Estimated by a model fitted to DFT

## Im-3m W(110) on Fm-3m TbN(100)
estimated r2SCAN+rVV10 results
remark: this method failed a lab check: work of separation
interfacial work of separation: 2.6 J m⁻²

## Cmcm VB(010) on Pm-3m YPd3(100)
estimated r2SCAN+rVV10 results
interfacial work of separation: 5.3 J m⁻²

## film of NiAl (110) (Pm-3m) on BaNbO₃ (110) (Pm-3m)
estimated r2SCAN+rVV10 results
interfacial work of separation: 1.5 J m⁻²

## I4/mcm Ni2B(110) on P-6m2 WC(10-10)
estimated r2SCAN+rVV10 results
interfacial work of separation: 4.9 J m⁻²

## Ti-terminated Ti₂SC (0001) (211 MAX structure)/Ir (001) interface
estimated r2SCAN+rVV10 results
remark: this method has passed no lab check, and failed one on pairs that react
interfacial work of separation: 6.7 J m⁻²

## film of YGe (111) (Cmcm) on Pd₂Ge (10-10) (P-62m)
estimated r2SCAN+rVV10 results
interfacial work of separation: 2.6 J m⁻²

## film of Os (0001) (P6₃/mmc) on K₂SnCl₆ (110) (Fm-3m)
estimated r2SCAN+rVV10 results
remark: this method failed a lab check: work of separation
interfacial work of separation: 0.5 J m⁻²

## film of NiSb (10-10) (P6₃/mmc) on Pt₂Ge (11-21) (P-62m)
estimated r2SCAN+rVV10 results
interfacial work of separation: 1.8 J m⁻²

## film of Nd (0001) (P6₃/mmc) on WSe₂ (0001) (P6₃/mmc)
estimated r2SCAN+rVV10 results
remark: this method failed a lab check: work of separation
interfacial work of separation: 1.1 J m⁻²

## film of YRh₂ (111) (Fd-3m) on Nb₆C₅ (11-1) (C2/m)
estimated r2SCAN+rVV10 results
interfacial work of separation: 3.4 J m⁻²

## film of BaNb₇O₉ (001) (P4/mmm) on V₂AlC (10-10) (P6₃/mmc)
estimated r2SCAN+rVV10 results
interfacial work of separation: 1.2 J m⁻²

## film of Zr₃O (10-11) (R-3c) on TaB (111) (Cmcm)
estimated r2SCAN+rVV10 results
interfacial work of separation: 3.6 J m⁻²